Machine-learning estimates, not calculations

According to surrogate DFT-HSE06, a S dopant on an O site adjacent to the F interstitial (S_O–F_i) in o-HfO2 in Pca2_1, No. 29 (remark: shallow levels aren't counted) has a transition level above valence band (-2/-3) of 5.93 eV. At the ML-DFT-HSE06 level, F on N's site next to F on N's site in h-BN in P63/mmc shows a binding energy (positive if they attract) (F_N(+1) + F_N(+1) → F_N–F_N(+2)) of 0.55 eV. According to ML-DFT-HSE06, I on P's site next to P on In's site in zinc-blende InP in F-43m has a binding energy (positive if they attract) (I_P(0) + P_In(0) → I_P–P_In(0)) of 1.18 eV. At the ML-predicted DFT-HSE06 level, a Ti dopant on a La site adjacent to the H interstitial (Ti_La–H_i) in rhombohedral LaAlO3 shows a binding energy (positive if they attract) (Fermi level at mid-gap) of 0.6 eV. According to ML-predicted DFT-HSE06, Au at a substitutional site adjacent to Ti at a substitutional site (Au_Si–Ti_Si) in diamond cubic Si has a binding energy (positive if they attract) (Fermi level at mid-gap) of 0.65 eV. According to ML-DFT-r2SCAN, interstitial As diffusion in monoclinic ZrO2 (q=+3) has a migration barrier of 3.07 eV. According to surrogate DFT-HSE06, a Sr dopant on a Sc site adjacent to a Zr dopant on a Sc site (Sr_Sc–Zr_Sc) in C-type Sc2O3 (remark: shallow levels aren't counted) has a transition level below conduction band (+1/0) of 5.19 eV. According to ML-DFT-HSE06, a F dopant on a Se site adjacent to a W interstitial (F_Se–W_i) in 2H-WSe2 (remark: shallow levels aren't counted) has a transition level above valence band (+2/+1) of 0.08 eV. According to ML-estimated DFT-HSE06, a Ca dopant on a Ga site adjacent to a N interstitial (Ca_Ga–N_i) in wurtzite GaN has a binding energy (positive if they attract) (Ca_Ga(0) + N_i(+1) → Ca_Ga–N_i(+1)) of 1.38 eV. According to surrogate DFT-r2SCAN, diffusion of the Ge_N-V_N complex in rock-salt ZrN has a migration barrier of 3.84 eV. At the ML-DFT-r2SCAN level, diffusion of the Ta_Si-V_Si complex in 4H-SiC (q=0) shows a migration barrier of 4.97 eV. At the ML-predicted DFT-HSE06 level, a Ge dopant on a Ga site adjacent to a Se dopant on an As site (Ge_Ga–Se_As) in ZB GaAs shows a binding energy (positive if they attract) (Ge_Ga(+1) + Se_As(+1) + 2 e⁻ → Ge_Ga–Se_As(0)) of 0.07 eV. According to ML-DFT-HSE06, a Ta dopant on a Si site adjacent to the vanadium interstitial in β-Si3N4 (remark: shallow levels aren't counted) has a transition level above valence band (+1/0) of 3.4 eV. According to ML-DFT-HSE06, a Si dopant on a Sn site adjacent to a Si dopant on a Sn site (Si_Sn–Si_Sn) in alpha-SnO has a binding energy (positive if they attract) (between neutral defects) of 0.16 eV. According to ML-estimated DFT-HSE06, a Sr dopant on a Si site adjacent to the vanadium interstitial in alpha-quartz SiO2 (remark: shallow levels aren't counted) has a transition level above valence band (+1/0) of 3.14 eV. At the estimated DFT-HSE06 level, Cd at a substitutional site adjacent to the Co interstitial (Cd_C–Co_i) in diamond (C) (remark: shallow levels aren't counted) shows a transition level above valence band (0/-1) of 2.23 eV. According to ML-estimated DFT-HSE06, B on Zn's site next to K on Ga's site in InGaZnO4 in P2/m (an ordered alloy) has a binding energy (positive if they attract) (between neutral defects) of 3.14 eV. According to ML-DFT-HSE06, a Sn dopant on an Al site adjacent to the H interstitial (Sn_Al–H_i) in alpha-Al2O3 has a binding energy (positive if they attract) (Sn_Al(+1) + H_i(-1) → Sn_Al–H_i(0)) of 1.74 eV. According to estimated DFT-HSE06, interstitial C diffusion in zinc-blende ZnTe (q=0) has a migration barrier of 0.87 eV. According to ML-estimated DFT-HSE06, Au at a substitutional site adjacent to Bi at a substitutional site (Au_Ge–Bi_Ge) in alpha-Ge has a binding energy (positive if they attract) (Au_Ge(-1) + Bi_Ge(+1) → Au_Ge–Bi_Ge(0)) of 0.57 eV. At the surrogate DFT-r2SCAN level, interstitial As diffusion in garnet Y3Al5O12 (q=+1) shows a migration barrier of 0.74 eV. At the ML-DFT-HSE06 level, Ga on Zr's site next to La on Hf's site in HfZrO4 in Pc (an ordered alloy) (remark: shallow levels aren't counted) shows a transition level above valence band (+1/0) of 0.63 eV. At the ML-predicted DFT-HSE06 level, a Cl dopant on an O site adjacent to the Co interstitial (Cl_O–Co_i) in alpha-quartz GeO2 in P3_121, No. 152 shows a binding energy (positive if they attract) (Cl_O(+1) + Co_i(+1) → Cl_O–Co_i(+2)) of -0.72 eV. At the surrogate DFT-HSE06 level, Be on Ge's site next to Lu on Ge's site in zinc-blende SiGe in F-43m (an ordered alloy) shows a binding energy (positive if they attract) (Be_Ge(-2) + Lu_Ge(+1) → Be_Ge–Lu_Ge(-1)) of 0.93 eV.